# Estimates from a network trained on simulations for possibly hypothetical materials (not calculations)

crystalline Ru3Pd in contact with SiO2; ML-r²SCAN (remark: a learned potential made the glass; this method failed a lab check); effective workfunction Φ_eff: 4.7 eV
(114)-oriented Ca3Pd2Ga9 surface (#71); ML-r2SCAN+rVV10; work function Φ: 3.9 eV
In0.625Ga0.375As/In0.375Al0.5Ga0.125As heterostructure (substrate: InP(001)); ML-HSE06 + SOC (remark: this method failed a lab check); valence band offset (In0.625Ga0.375As relative to In0.375Al0.5Ga0.125As): 0.3 eV
Sc4Te5O (#12); ML-r2SCAN+rVV10; formation enthalpy: -1.7 eV atom⁻¹
(100)-oriented Li2SnTeO6 surface (#34); ML-r²SCAN; r²SCAN adsorption energy of H2O: -1.2 eV
Ba3PdSn5 (#189); ML-r²SCAN; formation enthalpy: -0.7 eV atom⁻¹
Fm-3m Co2FeAl(110) on Fm-3m NaCl(100), fit 3; ML-r2SCAN+rVV10 with HSE06 band edges (remark: this method failed a lab check); electron Schottky barrier: 2.7 eV
Sc9Ru15Yb8 (#38); ML-r²SCAN; bulk elastic modulus: 114 GPa
glassy Hf0.49In0.45Zn0.06O1.71; ML-r2SCAN+rVV10 (remark: a learned potential made the glass); energy of formation: -2.8 eV atom⁻¹
glassy La0.63Y0.27Si0.1O1.55; ML-r²SCAN (remark: a learned potential made the glass); estimated E_g (with band tails): 4.0 eV
Sc4Ta8Ga2Co7 (#123); ML-GGA-PBEsol; bulk elastic modulus: 159 GPa
glassy silicon hafnium yttrium oxynitride (Hf/(Si+Hf+Y) = 0.28, Y/(Si+Hf+Y) = 0.17, N/(N+O) = 0.27); ML-r2SCAN+rVV10 (remark: a learned potential made the glass); E-modulus: 121 GPa
Gd2Ti2O7 (110) (Fd-3m) with a BaO (100) (Fm-3m) overlayer; ML-r2SCAN+rVV10 (remark: this method failed a lab check); ideal work of separation: 1.1 J/m2
(001)-oriented Sb2Ga4PtB4 surface (#69); ML-r²SCAN; work function Φ: 4.7 eV
HfScSbW2O12 (#15); ML-r²SCAN; electron effective mass m*: 1.7 mₑ
(100)-oriented CsSiTe2 surface (#14); ML-r2SCAN+rVV10; valence band maximum below the vacuum level: 3.6 eV
Sr6TiO8 (#225), T = 300 K; ML-r²SCAN; monoisotopic lattice thermal conductivity: 4 W/m-K
CdP2 (#96), Si incorporated on the P sublattice (Si_P); ML-HSE (remark: further charges may be stable); (0/+1) defect level above the top of the valence band: 0.2 eV
glassy Zr0.47Y0.41Si0.12O1.8; ML-r2SCAN+rVV10 (remark: a learned potential made the glass); density ρ: 5.1 g/cm³
Pt3Te2 (#11); ML-r²SCAN; bulk elastic modulus: 111 GPa
ScGaCr2O6 (R3), at 300 K; ML-r2SCAN+U; monoisotopic lattice thermal conductivity: 15 W/m-K
Ca2Pd2Bi3 (#12); ML-r2SCAN+rVV10; formation enthalpy: -0.6 eV atom⁻¹
(111)-oriented Ir3B surface (#62); ML-RPBE; DFT-RPBE adsorption energy E_ads of H: -0.5 eV
Ge2Sb2Te5 (0001) (P-3m1)/BaGeF6 (11-20) (R-3m) interface; ML-r2SCAN+rVV10 with HSE06 band edges; valence band offset (Ge2Sb2Te5 relative to BaGeF6): 5.9 eV